Estimates, from a fitted model

compound | ML-estimated bulk modulus [gigapascals]
samarium neodymium oxide (Sm1.9Nd0.1O3) 143
BaNaF3 (Pm-3m) 55
Sn(MoO4)2 44.0
Mn(BrO3)2 21.5
vanadium iron oxide (VFeO3) 173
CeCoTl5 62
MgHg6Te7 41.7
dysprosium strontium cerium oxide (Dy2SrCe2O7) 126
Cr-In-Mo compound CrInMo 140
CaGa2H8 16.4
AgSi2FeO6 (P21/c) 114
Al2GeO4Cl2 53
Na2As2.76P0.24 25.1
sodium molybdenum fluoride (Na2MoF6) 34.9
LaRu4Sb10.2Ge1.8 104
cadmium tungsten nitride (Cd2W3N) 203